Estimates, from a fitted model

# ML-estimated static dielectric constant; ML-estimated enthalpy of formation [eV/atom]; ML-estimated bandgap [eV]
Ce2Mn2O5 | 27 -3.0 2.13
AlGaS$_3$ (aluminum gallium sulfide) | 9 -1.2 3.40
Sr$_2$YbCe$_{0.0175}$Sm$_{0.0005}$NbO$_{6.036}$ (Fm$\bar{3}$m) | 31 -3.5 3.84
ScYbO$_3$ (scandium ytterbium oxide) | 23 -3.8 4.30
Ti$_2$NiSi$_2$MnO$_{10}$ | 14 -2.8 2.37
SrRu2S5 (C2) | 16 -0.9 0.54
Cs$_3$SnSe$_3$ (cesium tin selenide) | 8 -1.2 2.27
Sr$_2$ZnSi$_2$S$_7$ | 9 -1.5 4.10
Ca4AlB3O10 | 9 -3.2 6.69
EuO$_6$SbTi | 22 -2.8 3.28
barium zirconium selenide | 57 -1.9 1.08
Ru$_2$PbS$_{5.9}$Se$_{0.1}$ | 23 -0.48 0.79
Ho3Cu9(OH)19Cl8 | 7.2 -1.4 2.82
SrCl1.2F0.8 | 7.6 -3.5 7.91
BrH$_4$Al(SO$_4$)$_2$ | 5.4 -1.6 6.68
SrGeSO$_6$ | 9 -2.2 5.99